Estimates from a network trained on simulations for possibly hypothetical materials (not calculations)

[ML-r2SCAN+rVV10] F-43m TmNiSb(100) on Fd-3m ZnCr2O4(100) (remark: this method failed a lab check): ideal work of separation (W_sep) = 2.54 J m-2
[ML-r2SCAN+rVV10] cubic PbSe(100) with a cubic CsBr(110) overlayer (remark: this method failed a lab check): ideal work of separation (W_sep) = 0.32 J m-2
[ML-r2SCAN+rVV10] rhombohedral MgCN2(01-12) with an orthorhombic SrGd2O4(001) overlayer (remark: this method failed a lab check): ideal work of separation (W_sep) = 0.87 J m-2
[ML-r2SCAN+rVV10] cubic Mo3Ge(111) with a cubic CeO2(111) overlayer (remark: this method failed a lab check): ideal work of separation (W_sep) = 2.68 J m-2
[ML-r2SCAN+rVV10] cubic Ti2C(111) with a rhombohedral CaSnF6(01-12) overlayer (remark: this method failed a lab check): ideal work of separation (W_sep) = 4.09 J m-2
[ML-r2SCAN+rVV10] tetragonal SrWO4(101) with a cubic AlAs(110) overlayer (remark: this method failed a lab check): ideal work of separation (W_sep) = 0.62 J m-2
[ML-r2SCAN+rVV10] R-3m RbNdS2(10-14) on Pbam Ti9Se2(010) (remark: this method failed a lab check): ideal work of separation (W_sep) = 1.03 J m-2
[ML-r2SCAN+rVV10] monoclinic MgWO4(110) with a trigonal BaMg2As2(10-11) overlayer (remark: this method failed a lab check): ideal work of separation (W_sep) = 0.68 J m-2
[ML-r2SCAN+rVV10] I41/amd ZrSiO4(100) on Cmce CoGe2(201) (remark: this method failed a lab check): ideal work of separation (W_sep) = 0.84 J m-2
[ML-r2SCAN+rVV10] cubic CaSe(100) with a cubic CrN(100) overlayer (remark: this method failed a lab check): ideal work of separation (W_sep) = 0.70 J m-2
[ML-r2SCAN+rVV10] rhombohedral GeTe(11-20) with a face-centered cubic Rh(110) overlayer (remark: this method failed a lab check): ideal work of separation (W_sep) = 3.44 J m-2
[ML-r2SCAN+rVV10] tetragonal Hf3Si2(100) with a cubic CaO(100) overlayer (remark: this method failed a lab check): ideal work of separation (W_sep) = 1.48 J m-2
[ML-r2SCAN+rVV10] orthorhombic Sb2S3(100) with a t-ZrO2(001) overlayer (remark: this method failed a lab check): ideal work of separation (W_sep) = 0.39 J m-2
[ML-r2SCAN+rVV10] Fm-3m Au(111) on Pm-3m LuMg(110) (remark: this method failed a lab check): ideal work of separation (W_sep) = 3.46 J m-2
[ML-r2SCAN+rVV10] Fm-3m Pt(100) on P63/mcm Ti5Si3(10-10) (remark: this method failed a lab check): ideal work of separation (W_sep) = 6.24 J m-2
[ML-r2SCAN+rVV10] rhombohedral InSe(0001) with a cubic KCl(100) overlayer (remark: this method failed a lab check): ideal work of separation (W_sep) = 0.19 J m-2